Surrogate-model predictions

formula & method & separation work [J/m2] \\
\hline
SrSnO₃(001)/NiFe₂O₄(100) [spinel (110)] & surrogate r2SCAN+rVV10 & 3.07 \\